- ZnCdTe (Zn fraction 0.9375)/gallium antimonide interface, strained to In₀.₈₇₅Al₀.₁₂₅As (001): ML-HSE06 with spin–orbit coupling (remark: this method failed a lab check) band offset VBM(Zn₀.₉₃₇₅Cd₀.₀₆₂₅Te) − VBM(GaSb) -0.75 eV
- AlGaP (Al fraction 0.9375)/InAlP (In fraction 0.1875) interface, strained to AlP (001): ML-HSE06 with spin–orbit coupling (remark: this method failed a lab check) band offset VBM(Al₀.₉₃₇₅Ga₀.₀₆₂₅P) − VBM(In₀.₁₈₇₅Al₀.₈₁₂₅P) -0.17 eV
- InAlAs (In fraction 0.4375)/InAlAs (In fraction 0.625) interface, strained to InP (001): ML-HSE06 with spin–orbit coupling (remark: this method failed a lab check) band offset VBM(In₀.₄₃₇₅Al₀.₅₆₂₅As) − VBM(In₀.₆₂₅Al₀.₃₇₅As) -0.12 eV
- In₀.₃₇₅Ga₀.₆₂₅As₀.₄₃₇₅Sb₀.₅₆₂₅/InAlAs (In fraction 0.75) interface, strained to Hg₀.₆₂₅Zn₀.₃₇₅Se (110): ML-HSE06 with spin–orbit coupling (remark: this method failed a lab check) band offset VBM(In₀.₃₇₅Ga₀.₆₂₅As₀.₄₃₇₅Sb₀.₅₆₂₅) − VBM(In₀.₇₅Al₀.₂₅As) 0.63 eV